{"compound": "CuZn3S4", "space_group": "Pmn21", "system": "(102) surface", "method": "ML-r²SCAN", "E_vac − EF [eV]": 5.95}
{"compound": "ZrSiSe–monolayer MoSe2 interface", "method": "ML-r²SCAN+rVV10", "unrelaxed W_sep [J m⁻²]": 0.29}
{"compound": "amorphous Ta0.8Hf0.2O2.06N0.23 on GaN", "method": "ML-r²SCAN with hybrid band edges", "remark": "a learned potential made the glass; this method failed a lab check", "CBO (Ta0.8Hf0.2O2.06N0.23 relative to GaN) [eV]": 1.11}
{"compound": "melt-quenched amorphous Al0.85Sc0.15O1.04N0.31", "method": "ML-r²SCAN", "remark": "a learned potential made the glass", "predicted band gap (tail states included) [eV]": 3.21}
{"compound": "β-Mo2N (001) deposited on SiC (100) [F-43m]", "method": "ML-r²SCAN+rVV10", "remark": "this method failed a lab check", "work of separation (WoS) [J m⁻²]": 4.43}
{"compound": "V8GaMg7O16", "space_group": "P-1, No. 2", "method": "ML-r²SCAN", "valence-band hole effective mass [m_e]": 8.4}
{"compound": "P63/mmc AuSn(0001) on Pmc21 ScAlN2(110) [wurtzite (10-10)]", "method": "ML-r²SCAN+rVV10 with HSE06 band edges", "remark": "this method failed a lab check", "n-type barrier height [eV]": 2.03}
{"compound": "P-3m1 Ni2In3(0001) on Pnma SrTa2O6(001)", "method": "ML-r²SCAN+rVV10 with HSE06 band edges", "remark": "this method failed a lab check", "n-type barrier height [eV]": 0.56}